Estimates, from a fitted model

For each compound: ML-estimated formation enthalpy [eV atom⁻¹]; ML-estimated volume per atom [Å^3]; ML-estimated Debye temperature [K]; ML-estimated bulk modulus B [gigapascals]
Zn2O3 (Pbca): -1.2, 10.82, 436, 142
rhombohedral Ca₃LiO₆Sb (R3̄c): -2.8, 12.37, 509, 102
Sr₁₁C₂N₁₀: -0.8, 19.53, 272, 58
HfLa₂: -0.03, 32.3, 163, 38.5
CsSb3: -0.27, 43.1, 120, 12.1
NaAgSe: -0.68, 21.8, 215, 40.6
MgPtF6: -2.4, 12.26, 324, 31.5
CuAsO₂: -1.0, 13.72, 297, 41.8
BaLiFeSe₃: -1.3, 25.6, 208, 33.7
Nd2V4O13: -2.9, 13.71, 370, 83
B2Cu4O7: -1.5, 10.10, 419, 77
HgPF₇: -2.4, 13.81, 193, 26.5
La₂InNi₉: -0.28, 15.04, 326, 125
Zn₂Co₅Ir₂: -0.09, 12.55, 312, 194
K2TiI6: -1.2, 39.6, 114, 12.1
ReH₄S₄N: -0.27, 16.23, 201, 12.9